Surrogate-model predictions for possibly hypothetical materials (not first-principles results).

Si-Y-O-N glass (cation ratio Si:Y = 85:15, N/(N+O) = 0.39) | ML-r2SCAN+rVV10 (remark: a learned potential made the glass) | density: 3.1 g/cm³
amorphous As10Ge11Fe79 | ML-r2SCAN+rVV10 (remark: a learned potential made the glass) | density: 7.5 g/cm³
HfSiLaOx glass (Hf:Si:La = 38:33:29) | ML-r2SCAN+rVV10 (remark: a learned potential made the glass) | density: 6.2 g/cm³
As–Sb–Se glass (17 at.% As, 17 at.% Sb and 66 at.% Se) | ML-r2SCAN+rVV10 (remark: a learned potential made the glass) | density: 4.8 g/cm³
amorphous Sr95Al5 oxide | ML-r2SCAN+rVV10 (remark: a learned potential made the glass) | density: 4.4 g/cm³
LaHfBiOx glass (La:Hf:Bi = 39:37:24) | ML-r2SCAN+rVV10 (remark: a learned potential made the glass) | density: 7.9 g/cm³
In–Te–Se glass (25 at.% In, 60 at.% Te and 15 at.% Se) | ML-r2SCAN+rVV10 (remark: a learned potential made the glass) | density: 5.7 g/cm³
germanium barium oxide glass (Ba/(Ge+Ba) = 0.13) | ML-r2SCAN+rVV10 (remark: a learned potential made the glass) | density: 4.2 g/cm³
Hf-La-Al-O-N glass (cation ratio Hf:La:Al = 88:9:3, N/(N+O) = 0.12) | ML-r2SCAN+rVV10 (remark: a learned potential made the glass) | density: 9.2 g/cm³
amorphous Ga oxynitride with 20% N | ML-r2SCAN+rVV10 (remark: a learned potential made the glass) | density: 5.3 g/cm³
amorphous As19Bi18Sb63 | ML-r2SCAN+rVV10 (remark: a learned potential made the glass) | density: 6.5 g/cm³
amorphous La40Hf29Si16Al15 oxide | ML-r2SCAN+rVV10 (remark: a learned potential made the glass) | density: 6.2 g/cm³
amorphous Co75Al12Hf13 | ML-r²SCAN (remark: a learned potential made the glass) | density: 9.4 g/cm³
non-crystalline Fe–Ga–Co–B (41 at.% Fe, 26 at.% Ga, 14 at.% Co and 19 at.% B) | ML-r²SCAN (remark: a learned potential made the glass) | density: 7.5 g/cm³
non-crystalline Zr–Ti–B (77 at.% Zr, 7 at.% Ti and 16 at.% B) | ML-r²SCAN (remark: a learned potential made the glass) | density: 6.2 g/cm³
bismuth aluminum oxide glass (Al/(Bi+Al) = 0.34) | ML-r2SCAN+rVV10 (remark: a learned potential made the glass) | density: 7.2 g/cm³
HfTaLaOx glass (Hf:Ta:La = 71:20:9) | ML-r2SCAN+rVV10 (remark: a learned potential made the glass) | density: 8.9 g/cm³
HfAlTiOx glass (Hf:Al:Ti = 72:16:12) | ML-r2SCAN+rVV10 (remark: a learned potential made the glass) | density: 8.1 g/cm³
In-Zn-Ga-O glass (cation ratio In:Zn:Ga = 63:32:5) | ML-r2SCAN+rVV10 (remark: a learned potential made the glass) | density: 6.5 g/cm³
SiAlPOx glass (Si:Al:P = 48:33:19) | ML-r2SCAN+rVV10 (remark: a learned potential made the glass) | density: 2.4 g/cm³
amorphous Sb14Zr7Se79 | ML-r2SCAN+rVV10 (remark: a learned potential made the glass) | density: 4.7 g/cm³
Ga–Se glass (27 at.% Ga and 73 at.% Se) | ML-r2SCAN+rVV10 (remark: a learned potential made the glass) | density: 4.5 g/cm³
SiGeAlOx glass (Si:Ge:Al = 55:31:14) | ML-r2SCAN+rVV10 (remark: a learned potential made the glass) | density: 2.7 g/cm³
amorphous Hf56Cu40La4 oxide | ML-r2SCAN+rVV10 (remark: a learned potential made the glass) | density: 8.3 g/cm³